# Properties predicted by machine learning (not calculations)

## Zr$_{12}$Sc$_{4}$Al$_{9}$Cr$_{4}$In$_{3}$ in P4/mmm
ML-r2SCAN results
inverse volume compressibility: 95 GPa

## SrCa$_{2}$Mg$_{9}$Zn$_{9}$ in P4mm
ML-r2SCAN results
inverse volume compressibility: 44 GPa

## Pr$_{2}$Ga$_{17}$ in R-3m
ML-r2SCAN results
inverse volume compressibility: 69 GPa

## Sc$_{4}$Ti$_{3}$Se$_{12}$ in P1
ML-r2SCAN results
inverse volume compressibility: 39 GPa

## Ta$_{2}$Rh$_{6}$BC in Fm-3m
ML-r2SCAN results
inverse volume compressibility: 277 GPa

## SrNi$_{2}$AsP in Cmme
ML-r2SCAN results
inverse volume compressibility: 85 GPa

## CrSnF$_{4}$ in C2/c
ML-r2SCAN+U results
inverse volume compressibility: 30 GPa

## RuZrO$_{4}$ in Cmmm
ML-r2SCAN results
inverse volume compressibility: 221 GPa

## Zr$_{2}$Ni$_{2}$WSe$_{7}$ in C2/m
ML-r2SCAN results
inverse volume compressibility: 43 GPa

## Ba$_{8}$PdO$_{2}$ in P6/mmm
ML-r2SCAN+rVV10 results
inverse volume compressibility: 12 GPa

## Ca$_{3}$Ga$_{3}$Ir$_{2}$ in Cmcm
ML-r2SCAN results
inverse volume compressibility: 67 GPa

## Mg$_{12}$InGe$_{2}$Mo$_{3}$Rh$_{6}$ in I4/mmm
ML-r2SCAN results
inverse volume compressibility: 104 GPa

## Al$_{4}$PdAg$_{2}$Au in R-3m
ML-r2SCAN results
inverse volume compressibility: 126 GPa

## Ba$_{3}$Lu$_{2}$O$_{6}$ in Fddd
ML-r2SCAN results
inverse volume compressibility: 90 GPa

## LaNiB$_{4}$ in Pbam
ML-r2SCAN results
inverse volume compressibility: 174 GPa

## Cr4Co8CuW3 in Pmm2
ML-r2SCAN results
inverse volume compressibility: 194 GPa

## Na$_{2}$BaMg(PO$_{4}$)$_{2}$ in P-3
ML-r2SCAN results
inverse volume compressibility: 87 GPa

## TiGaRhAl in F-43m
ML-r2SCAN results
inverse volume compressibility: 165 GPa

## Cs$_{2}$LiV(CN)$_{6}$ in P2$_{1}$/c
ML-r2SCAN results
inverse volume compressibility: 18 GPa

## Sc$_{3}$Co$_{2}$Ga$_{4}$ in P-6
ML-r2SCAN results
inverse volume compressibility: 103 GPa

## Sc$_{11}$Ge$_{4}$Te$_{5}$ in Pnma
ML-r2SCAN results
inverse volume compressibility: 72 GPa

## Ba$_{4}$Ga$_{2}$Zn in I4/mmm
ML-r2SCAN results
inverse volume compressibility: 19 GPa

## SrCo$_{2}$P$_{2}$ in I4/mmm
ML-r2SCAN results
inverse volume compressibility: 89 GPa

## Nb$_{4}$PdPb$_{3}$ in Pmm2
ML-r2SCAN results
inverse volume compressibility: 103 GPa